Estimates for ideal, clean interfaces

Calculations on Au (100) grown on ScNi₂ (110) with estimated r2SCAN+rVV10 yield a work of interfacial separation of 3.44 J/m2.
Calculations on Ti₃Se₄ (101̄0) grown on Li (110) with estimated r2SCAN+rVV10 yield a work of interfacial separation of 1.59 J/m2.
With estimated r2SCAN+rVV10, we obtain for Hf₅Si₃ (101̄1) grown on GeSe (100) (remark: this method failed a lab check: work of separation) a work of interfacial separation of 2.37 J/m2.
With estimated r2SCAN+rVV10, we obtain for Rb₂Se₃ (110) grown on Ba₂NF (0001) a work of interfacial separation of 0.55 J/m2.
With estimated r2SCAN+rVV10, we obtain for Cmcm Fe3Al2Si4(001) on I-4 Zr3Te(101) a work of interfacial separation of 3.47 J/m2.
With estimated r2SCAN+rVV10, we obtain for NdTe (100) grown on Mo₂B (101) a work of interfacial separation of 2.28 J/m2.
With estimated r2SCAN+rVV10, we obtain for LaRhO₃ (001) grown on RbLaO₂ (101̄4) a work of interfacial separation of 0.97 J/m2.
With estimated r2SCAN+rVV10, we obtain for BaNb₄O₆ (001) grown on NiCl₂ (0001) (remark: this method failed a lab check: work of separation) a work of interfacial separation of 0.65 J/m2.
With estimated r2SCAN+rVV10, we obtain for LaGa₂ (0001) grown on VNi₃ (112) a work of interfacial separation of 3.74 J/m2.
Calculations on Pm-3n Mo3Ge(100) on Fd-3m MgCu2(100) with estimated r2SCAN+rVV10 yield a work of interfacial separation of 3.66 J/m2.
Calculations on Zn(0001) on SrMoO4(112) (scheelite structure) with estimated r2SCAN+rVV10 (remark: this method failed a lab check: a work of adhesion's change between two substrates) yield a work of separation (WoS) of 0.43 J/m2.
Calculations on CaMg₂As₂ (0001) grown on BaSe₃ (101) with estimated r2SCAN+rVV10 yield a work of interfacial separation of 0.83 J/m2.
Calculations on InAs (110) grown on CdSnP₂ (101) with estimated r2SCAN+rVV10 yield a work of interfacial separation of 0.93 J/m2.
With estimated r2SCAN+rVV10, we obtain for RhSi (100) grown on TiSe (101̄0) a work of interfacial separation of 1.4 J/m2.
With estimated r2SCAN+rVV10, we obtain for Nb₂C (201) grown on Ho (0001) a work of interfacial separation of 3.68 J/m2.
With estimated r2SCAN+rVV10, we obtain for Fd-3m YNi2(100) on Pbam Ru5Si3(010) a work of interfacial separation of 3.82 J/m2.